Note: every value here is a machine-learned estimate of the named method's result; none was calculated or measured. Some random noise has been added.

System: the Cl_i defect directly beside substitutional F on the As site in BAs (F-43m); functional: ML-estimated HSE06; neutral-pair binding energy (positive when the pair is more stable than its separate neutral parts): 4.86 eV.
What does ML-estimated r2SCAN give for the dopant segregation energy of interstitial Hf located at the Ge(111)/Nb5Si3 boundary (remark: an idealized interface)? -2.56 eV.
ML-estimated r2SCAN interface segregation energy (lowest-energy interface site minus semiconductor bulk site) for Sn on a host lattice site placed at the Re (hcp)-on-Ge(001) interface (remark: an idealized interface): -0.5 eV.
According to ML-estimated r2SCAN, the best-site segregation energy for an extra Mo atom between lattice sites sitting between the Pd film and the Ge(001) surface (remark: an idealized interface) equals -2.4 eV.
If you need the binding energy (separated minus paired, all defects neutral) for one P atom in place of a host C atom next to one Ta atom in an interstitial position in 3C-SiC, ML-estimated HSE06 gives about 0.5 eV.
